Estimates, from a fitted model

# ML-estimated highest phonon frequency [cm^-1]; ML-estimated Debye temperature [kelvin]; ML-estimated polycrystalline Young's modulus [GPa]; ML-estimated T_m [K]; ML-estimated formation enthalpy [eV/atom]
Li4YbAgSe4, 320 250 58 1278 -1.40
TlGa(CN)4, 2321 160 15.8 445 0.29
Bi5Ce3Zr, 176 170 75 1572 -0.91
Ca4Zn(CN2)4F2, 2108 440 83 1269 -1.23
SAuGe2, 328 200 56 838 -0.15
Be3MoO6, 1140 550 121 1452 -2.57
Ta2Tl4Te11, 211 120 25.2 865 -0.29
CuPd2, 225 290 135 1484 -0.08